{"compound": "CuSbTe", "space_group": "I41md", "method": "ML-r²SCAN", "electron-phonon resistivity at 300 K [μΩ cm]": 53}
{"compound": "Ni3Au", "space_group": "Pmmm, no. 47", "method": "ML-GGA-PBEsol", "electron-phonon resistivity at 300 K [μΩ cm]": 4.0}
{"compound": "Ba2Y2Cu2Ir", "space_group": "I4/mmm", "method": "ML-GGA-PBEsol", "electron-phonon resistivity at 300 K [μΩ cm]": 47}
{"compound": "SiZn3", "space_group": "R32, no. 155", "method": "ML-GGA-PBEsol", "electron-phonon resistivity at 300 K [μΩ cm]": 15}
{"compound": "MnSiNi14Ge8", "space_group": "Fm-3m, no. 225", "method": "ML-r²SCAN", "electron-phonon resistivity at 300 K [μΩ cm]": 46}
{"compound": "Ba2Ca4Ga4GeB3", "space_group": "Immm, no. 71", "method": "ML-r²SCAN", "electron-phonon resistivity at 300 K [μΩ cm]": 85}
{"compound": "NaC7Bi3", "space_group": "P6/m, no. 175", "method": "ML-r²SCAN", "electron-phonon resistivity at 300 K [μΩ cm]": 16}
{"compound": "Al5CdMn8", "space_group": "P-6m2, no. 187", "method": "ML-r²SCAN", "electron-phonon resistivity at 300 K [μΩ cm]": 78}